Estimated by a model fitted to DFT

## orthorhombic TiSi(110) deposited on L12 ThRh3(110)
surrogate r2SCAN+rVV10 results
interfacial work of separation: 4.8 J m-2

## I4/mmm TiAl3(001) on P-3m1 HfS2(0001)
surrogate r2SCAN+rVV10 results
remark: this method failed a lab check: work of separation
interfacial work of separation: 1.18 J m-2

## CrB-type TaB(010) deposited on hexagonal Ti2GaC(0001)
surrogate r2SCAN+rVV10 results
interfacial work of separation: 5.42 J m-2

## Ni(001) on berlinite-structured AlPO4(10−12)
surrogate r2SCAN+rVV10 results
remark: this method failed a lab check: a work of adhesion's change between two substrates
interfacial work of separation: 1.11 J m-2